Surrogate-model predictions

At the ML-estimated HSE06 level, a nearest-neighbor pair of interstitial N and Sn substituting for Hf in baddeleyite-type HfO2 shows a binding energy of the pair in charge state +1 of 0.26 eV.